Li2Y2PaS6 (C2/m) / ML-r2SCAN / ΔH_f: -2.04 eV per atom
YFeAlSi2 (P3m1), (01-12) surface plane / ML-RPBE / energy of hydrogen adsorption with the revised Perdew–Burke–Ernzerhof (RPBE) functional: -0.36 eV
Li2Ca3Ta2O9 (P41) / ML-r2SCAN (remark: without LO-TO splitting) / ω_max(Γ): 844 cm^-1
Mg15B4N14 (P4) / ML-r2SCAN / predicted energy gap: 1.45 eV
SbSi3 on HfO2 / ML-r2SCAN (remark: a learned potential made the glass; this method failed a lab check) / EWF: 3.80 eV
CaZrxHf1−xO3 (x = 0.5)/KxNa1−xNbO3 (x = 0.5) heterostructure on LaScO3(001) / an ML model of a dielectric-dependent hybrid + SOC (remark: this method failed a lab check) / hole barrier from CaZr0.5Hf0.5O3 into K0.5Na0.5NbO3: -0.64 eV
LiLa7Ta7IO32 (P1) / ML-r2SCAN / compression modulus: 126 GPa
SrN2S2 (I4mm) / ML-PBEsol / compression modulus: 27.6 GPa